These calculated values have been blurred a little, so none is exact

B migration by the interstitial mechanism in TiO2 [I41/amd] (anatase, charge +3) was studied in approximate r2SCAN, where its migration energy (Em) for three-dimensional transport equals 0.82 eV. Within approximate r2SCAN, F diffusing interstitially in tetragonal zirconia [P4₂/nmc] (q=-1) (remark: With this defect the whole of the smaller supercell can distort from the tetragonal structure, and fall in r2SCAN by 0.4 eV) is found to have a migration energy (Em) for three-dimensional transport of 1.16 eV. Within approximate r2SCAN, W diffusing interstitially in bixbyite scandium oxide [Ia-3] (q=+2, unpaired electrons: 2) is found to have a migration energy (Em) for three-dimensional transport of 2.73 eV. Vacancy-mediated Sb diffusion on the Si sublattice in 4H-silicon carbide [P6₃mc] (q=+1, unpaired electrons: 2) was studied in approximate r2SCAN, where its (0 0 1) in-plane migration barrier equals 5.38 eV. Within approximate HSE06, Sb migration by the interstitial mechanism in ZnO [P63mc] (wurtzite, charge +3) (remark: In r2SCAN a form with the displaced host atom further from the guest, or the host further rearranged, lies up to 0.3 eV below the lowest compact form) is found to have a (0 0 1) in-plane migration barrier of 0.7 eV. He diffusing interstitially in zinc-blende cadmium telluride [F-43m] (q=0) was studied in approximate r2SCAN, where its migration energy (Em) for three-dimensional transport equals 0.06 eV. Within approximate r2SCAN, vacancy-mediated Ca diffusion on the Ga sublattice in zinc-blende gallium phosphide [F-43m] (q=-4) (remark: The guest and the vacancy have formal charges of one sign, so they may repel, and be kept together only by the definition; The r2SCAN search in 216 sites also met a path whose top is at only about 1.9 eV) is found to have a migration energy (Em) for three-dimensional transport of 2.54 eV. Within approximate HSE06, Al migration by the vacancy mechanism in ZnS [F-43m] (zinc-blende, on Zn's site, paired with a vacancy of Zn, charge -1) is found to have a migration energy (Em) for three-dimensional transport of 1.81 eV. Within approximate r2SCAN, vacancy-mediated Ta diffusion on the W sublattice in bcc tungsten [Im-3m] is found to have a migration energy (Em) for three-dimensional transport of 2.46 eV. Vacancy-mediated Cl diffusion on the Se sublattice in zinc-blende ZnSe [F-43m] (q=+3) was studied in approximate r2SCAN (remark: The guest and the vacancy have formal charges of one sign, so they may repel, and be kept together only by the definition), where its migration energy (Em) for three-dimensional transport equals 1.8 eV. Within approximate HSE06, Li migration by the interstitial mechanism in Cu2O [Pn-3m] (cuprite, charge +1) is found to have a migration energy (Em) for three-dimensional transport of 0.05 eV. Within approximate r2SCAN, Co diffusing interstitially in rock-salt magnesium oxide [Fm-3m] (q=0, unpaired electrons: 1) is found to have a migration energy (Em) for three-dimensional transport of 0.02 eV. Al migration by the vacancy mechanism in Mo [Im-3m] (bcc, on Mo's site, paired with a vacancy of Mo) was studied in approximate r2SCAN, where its migration energy (Em) for three-dimensional transport equals 1.67 eV. Within approximate r2SCAN, P migration by the interstitial mechanism in CaF2 [Fm-3m] (fluorite-type, charge -1) is found to have a (1 1 1) in-plane migration barrier of 0.34 eV. Ar diffusing interstitially in diamond-cubic carbon [Fd-3m] (q=0) was studied in approximate r2SCAN (remark: At the highest saddle the closed shell isn't the lowest electronic state), where its migration energy (Em) for three-dimensional transport equals 3.43 eV. Within approximate r2SCAN, Ta diffusing interstitially in rutile germanium dioxide [P4₂/mnm] (q=+3) is found to have a migration energy (Em) parallel to [0 0 1] of 2.58 eV. Within approximate r2SCAN, Au diffusing interstitially in rhombohedral lanthanum aluminate [R-3c] (q=-1) is found to have a (1 -1 2) in-plane migration barrier of 0.9 eV.